Surrogate-model predictions

Task: estimate the surrogate HSE06 hybrid DFT result for a pair made of a chlorine interstitial and magnesium incorporated on the indium sublattice in bixbyite In2O3 (Ia-3).
Answer: binding energy (positive if they attract) (Mg_In(-1) + Cl_i(+1) → Mg_In–Cl_i(0)) 0.92 eV

Task: estimate the estimated HSE06 hybrid DFT result for C on Se's site next to F on Se's site in 2H-WSe2 (P63/mmc).
Answer: binding energy (positive if they attract) (Fermi level at the valence band's top) 0.27 eV

Q: What does ML-HSE06 hybrid DFT give for Ti on Cu's site next to interstitial Li in Cu2O (Pn-3m)?
A: The binding energy (positive if they attract) (between neutral defects) is 0.62 eV.

Q: What does ML-HSE06 hybrid DFT give for a pair made of a sulfur self-interstitial and hafnium incorporated on the tungsten sublattice in 2H-WS2 (P63/mmc)?
A: The binding energy (positive if they attract) (Hf_W(-2) + S_i(0) → Hf_W–S_i(-2)) is 0.49 eV.

Task: estimate the ML-predicted HSE06 hybrid DFT result for Be on C's site next to interstitial O in 4H-SiC (P63mc).
Answer: binding energy (positive if they attract) (Be_C(0) + O_i(0) → Be_C–O_i(0)) 2.76 eV

Q: What does ML-HSE06 hybrid DFT give for a pair made of hafnium incorporated on the zinc sublattice and a gallium-on-indium antisite in indium gallium zinc oxide (InGaZnO4) (P2/m) (long-range-ordered alloy)?
A: The binding energy (positive if they attract) (between neutral defects) is 0.07 eV.

Q: What does ML-estimated HSE06 hybrid DFT give for a pair made of lithium incorporated on the aluminum sublattice and silver incorporated on the aluminum sublattice in corundum (Al2O3)?
A: The binding energy (positive if they attract) (Ag_Al(+1) + Li_Al(+1) → Ag_Al–Li_Al(+2)) is 0.55 eV.

Task: estimate the estimated HSE06 hybrid DFT result for a pair made of a potassium interstitial and carbon incorporated on the gallium sublattice in wurtzite GaN (P63mc).
Answer: binding energy (positive if they attract) (Fermi level at the conduction band's bottom) 1.05 eV

Q: What does ML-predicted HSE06 hybrid DFT give for a pair made of a potassium interstitial and substitutional palladium in c-Si?
A: The binding energy (positive if they attract) (Pd_Si(0) + K_i(+1) → Pd_Si–K_i(+1)) is 0.29 eV.

Q: What does surrogate HSE06 hybrid DFT give for a pair made of a fluorine interstitial and substitutional zinc in diamond (C)?
A: The binding energy (positive if they attract) (Zn_C(+1) + F_i(-1) + h⁺ → Zn_C–F_i(+1)) is 2.74 eV.

Task: estimate the surrogate HSE06 hybrid DFT result for a pair made of scandium incorporated on the magnesium sublattice and phosphorus incorporated on the oxygen sublattice in periclase (MgO).
Answer: binding energy (positive if they attract) (between neutral defects) 4.25 eV

Task: estimate the surrogate HSE06 hybrid DFT result for a pair made of nitrogen incorporated on the sulfur sublattice and arsenic incorporated on the sulfur sublattice in 2H-MoS2 (P63/mmc).
Answer: binding energy (positive if they attract) (Fermi level at the conduction band's bottom) -0.13 eV